Rough figures, taken from calculations and perturbed at random.

We consider selenium substituted for arsenic at the interface of In$_{0.5}$Al$_{0.5}$As grown on In$_{0.5}$Ga$_{0.5}$As(001) (1.44×10¹⁴/cm²), for which the approximate r²SCAN bulk-to-interface segregation energy ΔE$_{seg}$ (In$_{0.5}$Ga$_{0.5}$As bulk reference) is 0.12 eV.
If you need the bulk-to-interface segregation energy ΔE$_{seg}$ (In$_{0.5}$Al$_{0.5}$As bulk reference) for interstitial Cu at the In$_{0.5}$Al$_{0.5}$As/InP(001) interface (1.43×10¹⁴/cm²), approximate r²SCAN gives about 0.0 eV.
The approximate r²SCAN functional places the bulk-to-interface segregation energy ΔE$_{seg}$ (In$_{0.5}$Ga$_{0.5}$As bulk reference) for N in place of As or P at the interface of In0.5Ga0.5As on InP(001) (1.43×10¹⁴ per cm²) at about -0.12 eV.
Within approximate r²SCAN, the bulk-to-interface segregation energy ΔE$_{seg}$ (GaAs bulk reference) for phosphorus substituted for arsenic at the interface of Al$_{0.25}$Ga$_{0.75}$As grown on GaAs(001) (0.78×10¹⁴/cm²) comes to about -0.05 eV.
[approximate r²SCAN] The segregation energy relative to bulk silicon for Tl in place of Ge or Si at the interface of Si0.5Ge0.5 on Si(111) (0.65×10¹⁴ per cm²) (remark: the alloy is an ordered stand-in) is -0.19 eV.
The approximate r²SCAN value of the bulk-to-interface segregation energy ΔE$_{seg}$ (In$_{0.25}$Ga$_{0.75}$As bulk reference) for bismuth substituted for arsenic at the interface of In$_{0.25}$Ga$_{0.75}$As grown on GaAs(001) (1.56×10¹⁴/cm²) is about -0.02 eV.
For the segregation energy relative to bulk germanium of an interfacial C_Ge or C_Si defect in the Ge/Si(110) heterostructure (0.8×10¹⁴/cm²), approximate r²SCAN yields -0.37 eV.
Q: What is the approximate r²SCAN bulk-to-interface segregation energy ΔE$_{seg}$ (GaAs bulk reference) for F as an interstitial at the interface of In0.5Ga0.5P on GaAs(001) (0.78×10¹⁴ per cm²)? A: about -0.32 eV.
Q: What is the approximate HSE06 bulk-to-interface segregation energy ΔE$_{seg}$ (Si$_{0.5}$Ge$_{0.5}$ bulk reference) for aluminum occupying Ge or Si lattice sites at the interface of Si$_{0.5}$Ge$_{0.5}$ on (110)-oriented silicon (1.19×10¹⁴/cm²) (remark: the alloy is an ordered stand-in)? A: 0.1 eV.
What does approximate HSE06 give for the bulk-to-interface segregation energy ΔE$_{seg}$ (In$_{0.5}$Ga$_{0.5}$P bulk reference) of the Al-on-Ga or Al-on-In substitutional defect at the interface of In$_{0.5}$Ga$_{0.5}$P on (001) GaAs (1.56×10¹⁴/cm²)? 0.1 eV.
Property: segregation energy relative to bulk silicon; system: an interfacial Pb_Ge or Pb_Si defect in the Ge/Si(111) heterostructure (1.95×10¹⁴/cm²); approximate HSE06 value: about -0.1 eV.
The value we adopt for the approximate HSE06 segregation energy relative to bulk silicon of the F interstitial at the interface between the Si layer and the underlying Si$_{0.75}$Ge$_{0.25}$(001) (1.66×10¹⁴/cm²) (remark: the alloy is an ordered stand-in) is -0.1 eV.
Approximate r²SCAN puts the bulk-to-interface segregation energy ΔE$_{seg}$ (In$_{0.5}$Al$_{0.5}$P bulk reference) for germanium incorporated on aluminum, gallium or indium sites at the interface between In$_{0.5}$Al$_{0.5}$P and the In$_{0.5}$Ga$_{0.5}$P(001) substrate (1.55×10¹⁴/cm²) at about -0.06 eV.
The approximate r²SCAN value of the bulk-to-interface segregation energy ΔE$_{seg}$ (Si$_{0.5}$Ge$_{0.5}$ bulk reference) for carbon occupying Ge or Si lattice sites at the interface of Si$_{0.5}$Ge$_{0.5}$ on (111)-oriented silicon (1.95×10¹⁴/cm²) (remark: the alloy is an ordered stand-in) is about -0.07 eV.
The approximate r²SCAN number for the segregation energy relative to bulk silicon of the Si/Si$_{0.75}$Ge$_{0.25}$(001) heterostructure with Bi replacing an interfacial Ge or Si atom (1.66×10¹⁴/cm²) (remark: the alloy is an ordered stand-in) is -0.03 eV.
If you need the segregation energy relative to bulk silicon for nitrogen occupying Ge or Si lattice sites at the interface of Si$_{0.75}$Ge$_{0.25}$ on (001)-oriented silicon (0.84×10¹⁴/cm²) (remark: another sort of site lies lower; the alloy is an ordered stand-in; a nearly equal site gives another shift), approximate r²SCAN gives -0.13 eV.
What does approximate r²SCAN give for the segregation energy relative to bulk silicon of interfacial Br_i in Si$_{0.75}$Ge$_{0.25}$/Si(110) (1.19×10¹⁴/cm²) (remark: another sort of site lies lower; the alloy is an ordered stand-in)? about -0.1 eV.
In approximate HSE06, the segregation energy relative to bulk germanium associated with B in place of Ge or Si at the interface of Ge on Si(110) (1.59×10¹⁴ per cm²) is about 0.20 eV.
